Formula; Space group; Theory; Remark; Result
Cr2GaC; P6_3/mmc, hexagonal; ML-r2SCAN, quasi-harmonic to first order; -; r²SCAN orientation-averaged coefficient of linear thermal expansion at room temperature 9.5 ppm/K
amorphous Mg29.4Y11.3Sr10.8O31N17.4; -; ML-r2SCAN meta-GGA; a learned potential made the glass; E_form -2.10 eV per atom
amorphous Ta-Si-Ti-O (cation ratio Ta:Si:Ti = 44:39:17); -; ML-r2SCAN+rVV10; a learned potential made the glass; Young's modulus 78 GPa
Ru(0001)–single-layer InSe interface; -; ML-r2SCAN+rVV10 with HSE06 band edges; this method failed a lab check; n-type barrier height 0.46 eV